A fitted model's guesses for real and hypothetical materials (not simulated directly):

Task: estimate the ML-r2SCAN+rVV10 with HSE06 band edges result for Pnma Cr3C2(001) on R3m AlSe(0001) (remark: this method failed a lab check).
Answer: electron injection barrier 0.62 eV

Q: What does ML-r2SCAN+rVV10 with HSE06 band edges give for Pbcn W2C(101) on Pm-3m LaAlO3(110) (remark: this method failed a lab check)?
A: The electron injection barrier is 0.87 eV.

Q: What does ML-r2SCAN+rVV10 with HSE06 band edges give for a hexagonal Hf(10-11)/tetragonal Si3Ge(112) [diamond structure (110)] Schottky contact (remark: this method failed a lab check)?
A: The electron injection barrier is 0.32 eV.

Task: estimate the ML-r2SCAN+rVV10 with HSE06 band edges result for a cubic Al(111)/monoclinic In2Ge2O7(010) Schottky contact (remark: this method failed a lab check).
Answer: electron injection barrier -0.07 eV

Q: What does ML-r2SCAN+rVV10 with HSE06 band edges give for a cubic CuS2(100)/cubic ZnTe(100) Schottky contact, lattice match 2 (remark: this method failed a lab check)?
A: The electron injection barrier is 2.02 eV.

Q: What does ML-r2SCAN+rVV10 with HSE06 band edges give for an orthorhombic Ta5B6(111)/tetragonal Mg2NF(001) Schottky contact (remark: this method failed a lab check)?
A: The electron injection barrier is 1.34 eV.

Q: What does ML-r2SCAN+rVV10 with HSE06 band edges give for a cubic Ta(110)/tetragonal ZnSiAs2(110) Schottky contact (remark: this method failed a lab check)?
A: The electron injection barrier is 0.79 eV.

Task: estimate the ML-r2SCAN+rVV10 with HSE06 band edges result for P63/mcm Ti5Si3(10-10) on P42/mcm AgTaF6(102) (remark: this method failed a lab check).
Answer: electron injection barrier 1.61 eV

Q: What does ML-r2SCAN+rVV10 with HSE06 band edges give for a cubic RuAl(110)/hexagonal CdS(10-10) Schottky contact (remark: this method failed a lab check)?
A: The electron injection barrier is 0.23 eV.

Task: estimate the ML-r2SCAN+rVV10 with HSE06 band edges result for a cubic TiN(100)/monoclinic HfZrO4(001) [ferroelectric hafnia (100)] Schottky contact, lattice match 4 (remark: this method failed a lab check).
Answer: electron injection barrier 1.25 eV

Task: estimate the ML-r2SCAN+rVV10 with HSE06 band edges result for an orthorhombic Mo2C(101)/cubic RbHgF3(100) Schottky contact (remark: this method failed a lab check).
Answer: electron injection barrier -0.17 eV

Q: What does ML-r2SCAN+rVV10 with HSE06 band edges give for Fm-3m LaMg3(100) on I41/amd GdVO4(110) (remark: this method failed a lab check; 4f levels left out)?
A: The electron injection barrier is 0.41 eV.